1. Cs2 In1 O3 Rb1 (C2/m, #12), substitutional N on the O site: ML-r2SCAN+rVV10 with HSE06 band edges (remark: further charges may be stable) acceptor level (0/−) above E<sub>v</sub> 2.6 eV
2. hafnium(IV) nitride (Pnma, #62), substitutional Ga on the Hf site: ML-HSE06 (remark: further charges may be stable) acceptor level (0/−) above E<sub>v</sub> 0.0 eV
3. Ba2Ta4Al2SnTe4O12 (R3m), N on Te's site: ML-r2SCAN with HSE06 band edges (remark: further charges may be stable) acceptor level (0/−) above E<sub>v</sub> 0.2 eV
4. silver thiocyanate (P6<sub>3</sub>mc, #186), S self-interstitial: ML-HSE06 (remark: further charges may be stable) acceptor level (0/−) above E<sub>v</sub> 2.1 eV
5. TlBaF5 (C2/c), Li on F's site: ML-HSE06 (remark: further charges may be stable) acceptor level (0/−) above E<sub>v</sub> 4.1 eV
6. Mg2PN3 (Cmc21), Na on Mg's site: ML-HSE06 (remark: further charges may be stable) acceptor level (0/−) above E<sub>v</sub> 0.4 eV
7. NaK2Ho(PO4)2 (P-3m1), Na vacancy: ML-DD-RSH-CAM (remark: further charges may be stable; 4f levels left out) acceptor level (0/−) above E<sub>v</sub> 2.3 eV
8. Al1 In3 P4 (I-42m, #121), P self-interstitial: ML-HSE06 (remark: further charges may be stable) acceptor level (0/−) above E<sub>v</sub> 1.4 eV
9. Cu1 H6 Ir1 K2 (P-3m1, #164), Ir-site vacancy: ML-r2SCAN with HSE06 band edges (remark: further charges may be stable) acceptor level (0/−) above E<sub>v</sub> 2.1 eV
10. In4 S3 Se3 (P3m1, #156), substitutional As on the Se site: ML-DD-RSH-CAM (remark: further charges may be stable) acceptor level (0/−) above E<sub>v</sub> 0.8 eV
11. Ag3 Cu1 Se2 (I4<sub>1</sub>32, #214), Ag-site vacancy: ML-HSE06 (remark: further charges may be stable) acceptor level (0/−) above E<sub>v</sub> 0.0 eV
12. Li4 P2 Sr1 (R-3m, #166), substitutional Tb on the Sr site: ML-HSE06 (remark: further charges may be stable; 4f levels left out) acceptor level (0/−) above E<sub>v</sub> 1.9 eV
13. C<sub>14</sub>H<sub>8</sub>N<sub>2</sub>Se (P2<sub>1</sub>, #4), N-site vacancy: ML-HSE06 (remark: further charges may be stable) acceptor level (0/−) above E<sub>v</sub> 2.4 eV
14. Bi1 In1 S2 Te1 (P2<sub>1</sub>/m, #11), substitutional N on the S site: ML-r2SCAN+rVV10 with HSE06 band edges (remark: further charges may be stable) acceptor level (0/−) above E<sub>v</sub> 0.1 eV
15. magnesium germanium phosphide (I-42d, #122), substitutional Al on the Ge site: ML-r2SCAN with HSE06 band edges (remark: further charges may be stable) acceptor level (0/−) above E<sub>v</sub> 0.1 eV
16. Al1 Ga1 N2 (Pmc2<sub>1</sub>, #26), substitutional Mg on the Al site: ML-HSE06 (remark: further charges may be stable) acceptor level (0/−) above E<sub>v</sub> 0.5 eV
17. Lu5 N6 Y1 (C2/m, #12), Lu on the N site: ML-r2SCAN with HSE06 band edges (remark: further charges may be stable) acceptor level (0/−) above E<sub>v</sub> 1.4 eV
18. F3 N1 Sr3 (P2<sub>1</sub>/m, #11), substitutional O on the F site: ML-r2SCAN with HSE06 band edges (remark: further charges may be stable) acceptor level (0/−) above E<sub>v</sub> 0.8 eV
19. yttrium oxide (Ia-3, #206), substitutional Al on the Y site: ML-HSE06 (remark: further charges may be stable) acceptor level (0/−) above E<sub>v</sub> 5.3 eV
20. La3YSe6 (Pnnm), Sb on Se's site: ML-HSE06 (remark: further charges may be stable) acceptor level (0/−) above E<sub>v</sub> 0.7 eV
21. Be27PoS26 (R3m), Be vacancy: ML-r2SCAN with HSE06 band edges (remark: further charges may be stable) acceptor level (0/−) above E<sub>v</sub> 0.6 eV
22. zirconium diselenide (P-3m1, #164), substitutional N on the Se site: ML-HSE06 (remark: further charges may be stable) acceptor level (0/−) above E<sub>v</sub> 0.0 eV
23. Pd2 S5 Y2 (P4<sub>2</sub>/m, #84), S self-interstitial: ML-DD-RSH-CAM (remark: further charges may be stable) acceptor level (0/−) above E<sub>v</sub> 1.5 eV
24. rubidium tungstate (C2/m, #12), substitutional N on the O site: ML-r2SCAN with HSE06 band edges (remark: further charges may be stable) acceptor level (0/−) above E<sub>v</sub> 3.1 eV